Pt (111) coating on La-terminated La2SiO5 (010) by ML-r2SCAN+rVV10 with HSE06 band edges => electron injection barrier 3.4 eV
Cu (001) coating on YF3 (001) by ML-r2SCAN+rVV10 with HSE06 band edges => electron injection barrier 4.2 eV
Fe (110) coating on Ta2O5 (111) by ML-r2SCAN+rVV10 with HSE06 band edges => electron injection barrier 0.9 eV
Ni (001) coating on Nb2O5 (110) by ML-r2SCAN+rVV10 with HSE06 band edges => electron injection barrier 1.0 eV
Ag(111) on Li3PO4(010) (lithiophosphate structure) by ML-r2SCAN+rVV10 with HSE06 band edges => electron injection barrier 4.5 eV
Ir(001) on WO3(010) (monoclinic tungsten trioxide structure) by ML-r2SCAN+rVV10 with HSE06 band edges => electron injection barrier 0.1 eV
Pd (111) coating on Nb2O5 (100) by ML-r2SCAN+rVV10 with HSE06 band edges => electron injection barrier 0.6 eV
Cd(0001) on HfO2(110) (polar orthorhombic hafnia structure) by ML-r2SCAN+rVV10 with HSE06 band edges => electron injection barrier 2.5 eV
Sn(100) on BaO-ended BaTiO3(001) (cubic perovskite structure) by ML-r2SCAN+rVV10 with HSE06 band edges => electron injection barrier 1.2 eV
CoAl(110) on TiO2(100) (rutile structure) by ML-r2SCAN+rVV10 with HSE06 band edges => electron injection barrier 0.3 eV
Pd (001) coating on HfSiO4 (100) by ML-r2SCAN+rVV10 with HSE06 band edges => electron injection barrier 3.2 eV
Sr (111) coating on Zr-terminated SrZrO3 (010) by ML-r2SCAN+rVV10 with HSE06 band edges => electron injection barrier 0.4 eV